# Predictions of a model fitted to DFT for possibly hypothetical materials (not calculations)

Crystal, Symmetry, System, Method, Remark, Result
monoclinic calcium gallate, -, Co_Ga center, "an ML model of the study of a defect (r²SCAN, against HSE06's band edges)", further charges may be stable, "defect's formation energy in mid-gap, under the growth that favours it 0.71 eV"
monoclinic sodium indium tungstate, P2/c, "Inᵢ center, defect formation energy minimized over growth conditions", ML-r²SCAN with HSE06 band edges, further charges may be stable, formation energy with Fermi level in mid gap 0.41 eV
Ga2TeS2, Cc, "Fe on Ga's site, in the growth that favours it most", ML-r²SCAN+rVV10 with HSE06 band edges, further charges may be stable, formation energy with Fermi level in mid gap 0.56 eV
monoclinic ZnP₂S₆, C2/c, "Hᵢ center, defect formation energy minimized over growth conditions", ML-r²SCAN with HSE06 band edges, further charges may be stable, formation energy with Fermi level in mid gap 1.34 eV
monoclinic Ag₂₄SbP₇Se₃₂, Cm, Liᵢ center, "an ML model of the study of a defect (r²SCAN+rVV10, against HSE06's band edges)", further charges may be stable, "defect's formation energy in mid-gap, under the growth that favours it 0.63 eV"
C3H5N7O2, Cc, "N vacancy, in the growth that favours it most", ML-r²SCAN with HSE06 band edges, further charges may be stable, formation energy with Fermi level in mid gap 1.19 eV
cubic ZnBe₃Te₄, P4̄3m, "Li_Zn center, defect formation energy minimized over growth conditions", ML-r²SCAN with HSE06 band edges, further charges may be stable, formation energy with Fermi level in mid gap -0.18 eV
MgSiO3, P21/c, interstitial Al, "an ML model of the study of a defect (r²SCAN, against HSE06's band edges)", further charges may be stable, "defect's formation energy in mid-gap, under the growth that favours it 2.64 eV"
orthorhombic Ba₂Ga₆O₁₁, Pnnm, "Ho_Ba center, defect formation energy minimized over growth conditions", ML-r²SCAN with HSE06 band edges, further charges may be stable, formation energy with Fermi level in mid gap 0.67 eV
tetragonal Sr₂CaMoO₆, I4/m, "V_O center, defect formation energy minimized over growth conditions", ML-r²SCAN with HSE06 band edges, further charges may be stable, formation energy with Fermi level in mid gap -1.78 eV
Zn3BeTe4, I-42m, "Nd on Zn's site, in the growth that favours it most", ML-r²SCAN+rVV10 with HSE06 band edges, further charges may be stable, formation energy with Fermi level in mid gap 2.43 eV
orthorhombic scandium molybdate, -, Hᵢ center, "an ML model of the study of a defect (r²SCAN, against HSE06's band edges)", further charges may be stable, "defect's formation energy in mid-gap, under the growth that favours it 0.04 eV"
trigonal thallium tellurite, P3̄, "Tlᵢ center, defect formation energy minimized over growth conditions", ML-r²SCAN with HSE06 band edges, further charges may be stable, formation energy with Fermi level in mid gap 1.17 eV
CaFe2O4-type strontium yttrium oxide, -, "Niᵢ center, defect formation energy minimized over growth conditions", ML-r²SCAN with HSE06 band edges, further charges may be stable, formation energy with Fermi level in mid gap 2.75 eV
cubic Ra₂BaWO₆, Fm3̄m, "V_O center, defect formation energy minimized over growth conditions", ML-r²SCAN with HSE06 band edges, further charges may be stable, formation energy with Fermi level in mid gap -1.62 eV
trigonal silica, P3₂21, "Hᵢ center, defect formation energy minimized over growth conditions", ML-r²SCAN with HSE06 band edges, further charges may be stable, formation energy with Fermi level in mid gap 1.90 eV
rhombohedral silver bismuth telluride, R3̄m, "Bi_Te center, defect formation energy minimized over growth conditions", ML-r²SCAN with HSE06 band edges, further charges may be stable, formation energy with Fermi level in mid gap 0.74 eV
tetragonal BaLa₂ZnS₅, I4/mcm, "Al_Zn center, defect formation energy minimized over growth conditions", ML-r²SCAN with HSE06 band edges, further charges may be stable, formation energy with Fermi level in mid gap -0.73 eV
SrSiO3, Pm-3m, Al on Si's site, "an ML model of the study of a defect (r²SCAN, against HSE06's band edges)", further charges may be stable, "defect's formation energy in mid-gap, under the growth that favours it -1.69 eV"
tetragonal MgCdSn₂As₄, I4̄, "In_Cd center, defect formation energy minimized over growth conditions", ML-r²SCAN+rVV10 with HSE06 band edges, further charges may be stable, formation energy with Fermi level in mid gap -0.14 eV
tetragonal MgBeSn₂P₄, I4̄, "Hᵢ center, defect formation energy minimized over growth conditions", ML-r²SCAN with HSE06 band edges, further charges may be stable, formation energy with Fermi level in mid gap 1.49 eV
rhombohedral zinc orthovanadate, R3̄m, "Mn_Zn center, defect formation energy minimized over growth conditions", ML-r²SCAN with HSE06 band edges, further charges may be stable, formation energy with Fermi level in mid gap -0.23 eV
monoclinic Li₄PtTiO₆, C2, Cuᵢ center, "an ML model of the study of a defect (r²SCAN, against HSE06's band edges, with one trapped carrier's self-interaction removed)", further charges may be stable, "defect's formation energy in mid-gap, under the growth that favours it 3.04 eV"
monoclinic Ba₂ZnO₃, C2/c, "Rb_Ba center, defect formation energy minimized over growth conditions", ML-r²SCAN with HSE06 band edges, further charges may be stable, formation energy with Fermi level in mid gap -0.69 eV